Learned estimates of DFT results for real and hypothetical materials:

Formula; Symmetry; Functional; Remark; Maximum zone-center phonon frequency (no LO-TO splitting) [1/cm]
Ag2BaP2Sr; P-3m1; ML-r2SCAN+rVV10; without LO-TO splitting; 234
Bi4MoRu; P21212; ML-DFT (r2SCAN); without LO-TO splitting; 235